Calculated results with some random noise added

Nitrogen at the oxygen position (NO) in ferroelectric orthorhombic hafnium dioxide was studied in approximate DFT-HSE06 (remark: the host may rearrange around N_O(+7); N_O(+7) may not be converged; the host may rearrange around N_O(+5); N_O(+5) may not be converged), where its E_c − ε(7+/5+) equals 5.97 eV.